Estimates from a network trained on simulations (not calculations).

We ran ML-r²SCAN with HSE06 band edges on a Ti3Ga contact to AlGaN2(10-10) (remark: this method failed a lab check) and found that its electron barrier is 1.41 eV.

When Al4Ca15Cu57Pd2 (space group P41, #76) is calculated with ML-DFT-r2SCAN, the energy of formation is -0.14 eV per atom.

We ran an ML model of a dielectric-dependent hybrid + spin-orbit coupling on the β-Al0.5Ga1.5O3/β-Al0.5In0.5GaO3 heterojunction on a (001) β-AlIn0.25Ga0.75O3 substrate (remark: this method failed a lab check) and found that its electron barrier from the first layer into the second is -0.45 eV.

When potassium trifluoroberyllate (space group P212121, #19) is calculated with ML-DFT-r2SCAN, the hole mass is 19.3 m_e.

When amorphous Al43Si37La20 oxynitride with 40% N is calculated with an ML model of a learned potential, the density is 3.82 g/cm³.

We ran ML-DFT-r2SCAN on a VB2 contact to β-Ga2O3(100) and found that its interface energy is 1.51 J/m².

When the (001) surface of Ba2Al7Si (space group P4/mmm) is calculated with ML-DFT-r2SCAN, the work function is 1.86 eV.

When FO2SeTl (space group P21/m, #11) is calculated with ML-DFT-r2SCAN, the electronic permittivity is 3.64.